NbGe<sub>2</sub> deposited on ZnTe(001) was studied in ML-DFT-r2SCAN, where its interface energy equals 1.20 J/m².